compound; symmetry; system; functional; remark; result
triclinic Al4Bi2SrO10(001) surface; P-1; -; ML-r²SCAN; -; E_surf 0.80 J m⁻²
triclinic MgCdTePb3S4; P-1; -; ML-r²SCAN+rVV10; -; hole effective mass 0.48 m_e
trigonal AlBeCaSiAs; P3m1; -; ML-r²SCANh; -; electronic part of the relative permittivity (εel) 11.5
orthorhombic WLu2O6; P2_12_12_1; oxygen-site carbon (C_O); ML-r²SCAN with HSE06 band edges; further charges may be stable; transition level ε(1+/0) measured from the VBM 3.25 eV
monoclinic Re3Nb2Ta; Pm; -; ML-r²SCAN; -; rigidity modulus 123 GPa
a-(SiO2)0.638(La2O3)0.227(TiO2)0.135; -; -; ML-r²SCAN with HSE06's shift; "a learned potential made the glass; this method failed a lab check"; predicted Tauc band gap 4.69 eV
tetragonal In2MgCa3; P4/mmm; -; ML-r²SCAN; -; ΔHf -0.40 eV/atom
orthorhombic Mo2Nb5U5C12(111) surface; Pmma; -; ML-r²SCAN; -; E_surf 2.28 J m⁻²
rhombohedral Hf2Co3(11-26) surface; R-3; -; ML-r²SCAN; -; E_surf 2.32 J m⁻²
junction between ZnSe and GaAsP (18.75% P) on GaAs(110); -; -; ML-HSE06 with spin–orbit coupling; this method failed a lab check; conduction band discontinuity ΔEc (positive if higher in the second layer) 0.00 eV
rhombohedral NaTmS2(0001)/cubic AgI(110) heterostructure; -; -; ML-r²SCAN+rVV10 with HSE06 band edges; 4f levels left out; valence band discontinuity ΔEv (positive if higher in the film) 0.80 eV
a-(SnO2)0.62(ZrO2)0.38; -; -; ML-r²SCAN+rVV10; a learned potential made the glass; density 6.12 g/cm³